ML-r2SCAN+rVV10 with HSE06 band edges gives CuZn(110) on TiO2(100) (rutile structure) an electron barrier of 0.29 eV.
ML-r2SCAN+rVV10 with HSE06 band edges predicts that V(110) on Ta2O5(110) (B-type pentoxide structure) has an electron barrier of 0.59 eV.
ML-r2SCAN+rVV10 with HSE06 band edges predicts that the Pb(001)/Y2Si2O7(110) (thortveitite structure) interface has an electron barrier of 2.58 eV.
ML-r2SCAN+rVV10 with HSE06 band edges predicts that the Sn(100)/Hf-terminated SrHfO3(010) (orthorhombic perovskite structure) interface has an electron barrier of 2.28 eV.
ML-r2SCAN+rVV10 with HSE06 band edges gives Cu(001) on MgCO3(10−14) (calcite structure) an electron barrier of 2.53 eV.
ML-r2SCAN+rVV10 with HSE06 band edges gives Os(0001) on ZrO2-ended BaZrO3(001) (cubic perovskite structure) an electron barrier of 1.96 eV.
ML-r2SCAN+rVV10 with HSE06 band edges gives RuAl(110) on BaO-ended BaZrO3(001) (cubic perovskite structure) an electron barrier of 1.66 eV.
ML-r2SCAN+rVV10 with HSE06 band edges gives the Ni(111)/NaF(001) (rock salt structure) interface an electron barrier of 4.02 eV.
ML-r2SCAN+rVV10 with HSE06 band edges predicts that the Al(111)/ZrO2(110) (polar orthorhombic hafnia structure) interface has an electron barrier of 1.32 eV.
ML-r2SCAN+rVV10 with HSE06 band edges predicts that the In(101)/Si3N4(0001) (β-silicon nitride structure) interface has an electron barrier of 3.68 eV.
ML-r2SCAN+rVV10 with HSE06 band edges predicts that the Ti(0001)/LaInO3(001) (orthorhombic perovskite structure) interface has an electron barrier of 0.65 eV.
ML-r2SCAN+rVV10 with HSE06 band edges predicts that the Na(110)/InTaO4(010) (wolframite structure) interface has an electron barrier of 1.27 eV.
ML-r2SCAN+rVV10 with HSE06 band edges predicts that the Ru(0001)/SiO2(0001) (quartz structure) interface has an electron barrier of 2.70 eV.
ML-r2SCAN+rVV10 with HSE06 band edges gives the TiN(001)/CaSnO3(001) (orthorhombic perovskite structure) interface an electron barrier of 0.24 eV.
ML-r2SCAN+rVV10 with HSE06 band edges predicts that the Nb(110)/LiYF4(101) (scheelite structure) interface has an electron barrier of 3.39 eV.
ML-r2SCAN+rVV10 with HSE06 band edges predicts that the W(110)/ScN(001) (rock salt structure) interface has an electron barrier of -0.32 eV.
ML-r2SCAN+rVV10 with HSE06 band edges gives the Na(110)/Bi2O3(−101) (bismite structure) interface an electron barrier of 0.63 eV.
ML-r2SCAN+rVV10 with HSE06 band edges gives the Ag(001)/AlN(11−20) (wurtzite structure) interface an electron barrier of 2.97 eV.
ML-r2SCAN+rVV10 with HSE06 band edges predicts that the Ni(001)/NaTaO3(120) (orthorhombic perovskite structure) interface has an electron barrier of 0.36 eV.
ML-r2SCAN+rVV10 with HSE06 band edges gives Au(111) on GeO2(100) (rutile structure) an electron barrier of -0.11 eV.
ML-r2SCAN+rVV10 with HSE06 band edges gives the Bi(0001)/Hf-terminated SrHfO3(010) (orthorhombic perovskite structure) interface an electron barrier of 3.12 eV.
ML-r2SCAN+rVV10 with HSE06 band edges gives the Ni(111)/Ta3N5(011) (pseudobrookite structure) interface an electron barrier of 0.27 eV.
ML-r2SCAN+rVV10 with HSE06 band edges gives Zn(0001) on ZnWO4(010) (wolframite structure) an electron barrier of 0.51 eV.
ML-r2SCAN+rVV10 with HSE06 band edges gives the Be(0001)/La2O3(0001) (A-type sesquioxide structure) interface an electron barrier of 2.31 eV.